Estimated by a model fitted to DFT

formula  space group  case  method  remark  result
beta-Ga2O3  C2/m, #12  Sr on the Ga site complexed with Sr on the Ga site  estimated HSE06  -  binding energy of the complex (Sr(Ga) (q = -1) + Sr(Ga) (q = -1) → (Sr(Ga)–Sr(Ga)) (q = -2), energy cost of separating the pair) -0.28 eV
zinc-blende GaAs  F-43m  As on Ga's site next to Ti on Ga's site  surrogate HSE06  -  binding energy of the complex (EF = Ev + Eg/2, energy cost of separating the pair) 0.21 eV
tetragonal rutile SnO2  -  Mo on the Sn site complexed with Na on the Sn site  ML-estimated HSE06  -  binding energy of the complex (neutral defects, energy cost of separating the pair) 5.12 eV
wurtzite GaN  P63mc, #186  Fe on the Ga site complexed with Mn on the Ga site  ML-estimated HSE06  shallow levels aren't counted  ε(+1/0) − Ev 0.92 eV
ZrO2  P42/nmc, #137  Mn hopping between interstitial positions, tetragonal, +1 charge state  ML-predicted r²SCAN  -  migration barrier 2.07 eV
low quartz (SiO2)  -  Sn on the Si site complexed with the K interstitial  ML-HSE06  shallow levels aren't counted  ε(+1/−1) − Ev 4.98 eV
α-SnO  -  In on the Sn site complexed with Na on the Sn site  ML-estimated HSE06  shallow levels aren't counted  ε(−1/−2) − Ev 0.27 eV
ferroelectric orthorhombic HfO2  -  Fe on the Hf site complexed with Y on the Hf site  estimated HSE06  -  binding energy of the complex (Fe(Hf) (q = +1) + Y(Hf) (q = +1) → (Fe(Hf)–Y(Hf)) (q = +2), energy cost of separating the pair) 0.24 eV
4H-SiC  P63mc, #186  B on the C site complexed with the Mn interstitial  estimated HSE06  -  binding energy of the complex (n-type limit, EF = Ec, energy cost of separating the pair) 0.4 eV
ZnSe  F-43m, #216  Br hopping between interstitial positions, zinc-blende, +1 charge state  estimated r²SCAN  -  migration barrier 0.63 eV
BN  F-43m, #216  As on the B site complexed with W on the B site  ML-HSE06  -  binding energy of the complex (As(B) (q = +2) + W(B) (q = +2) → (As(B)–W(B)) (q = +4), energy cost of separating the pair) -2.29 eV
zinc-blende SiGe  F-43m  B on Ge's site next to interstitial Mn, an ordered alloy  ML-predicted HSE06  -  binding energy of the complex (B(Ge) (q = -1) + Mn(i) (q = +2) → (B(Ge)–Mn(i)) (q = +1), energy cost of separating the pair) 0.85 eV
CaF2  Fm-3m  As on Ca's site next to a vacancy of Ca  ML-predicted HSE06  -  binding energy of the complex (neutral defects, energy cost of separating the pair) 6.3 eV
alpha-Al2O3  R-3c, #167  Fe on the Al site complexed with In on the Al site  ML-predicted HSE06  shallow levels aren't counted  Ec − ε(0/−1) 3.89 eV
BAs  F-43m, #216  Ta hopping between interstitial positions, zinc-blende, neutral  ML-estimated r²SCAN  -  migration barrier 2.01 eV
YOF  R-3m, #166  migration of the La(Y)–V(Y) pair, rhombohedral, -3 charge state  estimated r²SCAN  -  migration barrier 3.16 eV